Estimates, from a fitted model

compound | ML-estimated highest phonon frequency [cm⁻¹]
Cs2ZnI4 (Pnma): 168
O2Pt3 (R32): 570
F4H5I2O6Rb: 2050
Cs2PdTe2: 191
Ge3O9SrZr (P-6c2): 913
CeIn0.77Ru4Sb11.23 (Im-3): 239
Sn2H2SFe6: 899
F1.85Br0.15 (P63/mmc): 908
CaCu3O12Sn4: 711
Ag2Cs3H10N5: 2815
Ag2Cr4O13: 980
Cu3H2O10Te3: 1536
LiS12: 615
AsCrS4: 468
MoO7PrV: 993
Ba3Cs3F29Fe6Tl2: 603
K7O12Se3Ta: 838
Cl6PbRb4: 189
AgF23Sr5Zr3: 585
AgFeSi2: 430
Na3VO4: 860
GdCoO3: 669
CaGaNdO4: 672
Ba3Ge5: 222